Crystal  Space group  Theory  Result
Cs2NaSbBr6  Fm-3m  ML-DFT-HSE06  optical dielectric constant 3.5
orthorhombic Sr$_3$Ni$_4$Si$_4$(017) surface  Immm, orthorhombic  ML-DFT-r2SCAN  WF 3.3 eV